# ML estimates for possibly hypothetical materials

Q: What does ML-HSE06 on a learned potential's paths give for V<sub>Sc</sub> migration in Mn<sub>2</sub>Sc<sub>2</sub>S<sub>7</sub> (manganese scandium sulfide) (Cc, no. 9) (ion charge: 3, path: the easiest)?
A: The migration barrier E<sub>m</sub> is 1.05 eV.

Task: estimate the ML-r²SCAN on a learned potential's paths result for interstitial P diffusion in H<sub>3</sub>PO<sub>4</sub> (P2<sub>1</sub>/c, no. 14) (ion charge: 1, path: the easiest).
Answer: migration barrier E<sub>m</sub> 0.94 eV

Q: What does ML-r²SCAN on a learned potential's paths give for V<sub>In</sub> migration in InSb<sub>2</sub> (indium antimonide) (P2<sub>1</sub>/c, no. 14) (ion charge: 2, path: the easiest)?
A: The migration barrier E<sub>m</sub> is 1.12 eV.

Q: What does ML-HSE06 on a learned potential's paths give for Li migration by the vacancy mechanism in Tl2Li2GeS4 (Fddd) (charge: 1, path: the easiest)?
A: The migration barrier E<sub>m</sub> is 0.50 eV.

Q: What does ML-HSE06 on a learned potential's paths give for V<sub>O</sub> migration in CdO (cadmium oxide) (Fm-3m, no. 225) (ion charge: -2, path: the easiest)?
A: The migration barrier E<sub>m</sub> is 1.22 eV.

Task: estimate the ML-r²SCAN on a learned potential's paths result for V<sub>Ni</sub> migration in Sc<sub>4</sub>Ni<sub>2</sub>Hg<sub>5</sub> intermetallic (P2/m, no. 10) (path: the easiest).
Answer: migration barrier E<sub>m</sub> 1.14 eV

Task: estimate the ML-HSE06 on a learned potential's paths result for V<sub>Cd</sub> migration in CdTe (cadmium telluride) (F-43m, no. 216) (ion charge: 2, path: the easiest).
Answer: migration barrier E<sub>m</sub> 0.96 eV

Q: What does ML-HSE06 on a learned potential's paths give for Cs migration by the vacancy mechanism in Cs3B7O12 (R3m) (charge: 2, path: the easiest)?
A: The migration barrier E<sub>m</sub> is 0.66 eV.

Q: What does ML-r²SCAN+rVV10 on a learned potential's paths give for interstitial Te diffusion in ordered Cd<sub>0.25</sub>Zn<sub>0.75</sub>Te (P-43m, no. 215) (path: the easiest)?
A: The migration barrier E<sub>m</sub> is 0.19 eV.

Task: estimate the ML-HSE06 on a learned potential's paths result for Mg migration by the interstitial mechanism in MgSiN2 (Pna21) (charge: 2, path: the easiest).
Answer: migration barrier E<sub>m</sub> 0.48 eV

Task: estimate the ML-r²SCAN on a learned potential's paths result for interstitial Sn diffusion in Sn (Fm-3m, no. 225) (path: the easiest).
Answer: migration barrier E<sub>m</sub> 0.01 eV

Task: estimate the ML-HSE06 on a learned potential's paths result for interstitial K diffusion in K<sub>2</sub>Pb<sub>3</sub>Br<sub>8</sub> (potassium lead bromide) (C2/m, no. 12) (ion charge: 1, path: the easiest).
Answer: migration barrier E<sub>m</sub> 0.33 eV

Q: What does ML-r²SCAN on a learned potential's paths give for V<sub>S</sub> migration in BiIn<sub>2</sub>S<sub>4</sub> (bismuth indium sulfide) (P4/nnc, no. 126) (ion charge: -2, path: the easiest)?
A: The migration barrier E<sub>m</sub> is 0.86 eV.

Task: estimate the ML-HSE06 on a learned potential's paths result for Ca migration by the interstitial mechanism in CaO (Fm-3m) (charge: 2, path: the easiest).
Answer: migration barrier E<sub>m</sub> 0.76 eV

Q: What does ML-r²SCAN on a learned potential's paths give for V<sub>N</sub> migration in C<sub>10</sub>H<sub>19</sub>N<sub>2</sub>O<sub>5</sub>P (P-1, no. 2) (ion charge: 3, path: the easiest)?
A: The migration barrier E<sub>m</sub> is 1.25 eV.

Q: What does ML-r²SCAN on a learned potential's paths give for V<sub>Cu</sub> migration in SrCuSbOSe<sub>2</sub> (P2<sub>1</sub>/m, no. 11) (ion charge: 1, path: the easiest)?
A: The migration barrier E<sub>m</sub> is 0.31 eV.

Q: What does ML-HSE06 on a learned potential's paths give for V<sub>O</sub> migration in YAl<sub>6</sub>Ga<sub>3</sub>Cu<sub>4</sub>O<sub>17</sub> (Pmmm, no. 47) (ion charge: -2, path: the easiest)?
A: The migration barrier E<sub>m</sub> is 1.16 eV.

Task: estimate the ML-r²SCAN+rVV10 on a learned potential's paths result for V<sub>Ba</sub> migration in ordered Ba<sub>3</sub>Sb<sub>0.5</sub>P<sub>1.5</sub> (P2<sub>1</sub>/m, no. 11) (path: the easiest).
Answer: migration barrier E<sub>m</sub> 0.71 eV

Q: What does ML-HSE06 on a learned potential's paths give for Sr migration by the vacancy mechanism in SrLu2O4 (Cmcm) (charge: 2, path: the easiest)?
A: The migration barrier E<sub>m</sub> is 1.18 eV.

Q: What does ML-HSE06 on a learned potential's paths give for F_i diffusion in Li3UF6 (lithium uranium fluoride) (P2_1/m, no. 11) (ion charge: -1, path: the easiest)?
A: The migration barrier E<sub>m</sub> is 0.28 eV.

Q: What does ML-r²SCAN on a learned potential's paths give for N migration by the interstitial mechanism in Ti29Fe5N32 (P63/mmc) (path: the easiest)?
A: The migration barrier E<sub>m</sub> is 2.13 eV.

Task: estimate the ML-r²SCAN on a learned potential's paths result for V<sub>Sr</sub> migration in SrAg<sub>4</sub>In<sub>6</sub> intermetallic (P-6m2, no. 187) (path: the easiest).
Answer: migration barrier E<sub>m</sub> 2.49 eV

Task: estimate the ML-HSE06 on a learned potential's paths result for interstitial S diffusion in ordered ZnTe<sub>0.25</sub>S<sub>0.75</sub> (P-43m, no. 215) (path: the easiest).
Answer: migration barrier E<sub>m</sub> 0.61 eV

Q: What does ML-HSE06 on a learned potential's paths give for V<sub>Ba</sub> migration in Ba<sub>4</sub>Hf<sub>3</sub>TiO<sub>12</sub> (barium hafnium titanium oxide) (I4mm, no. 107) (ion charge: 2, path: the easiest)?
A: The migration barrier E<sub>m</sub> is 4.27 eV.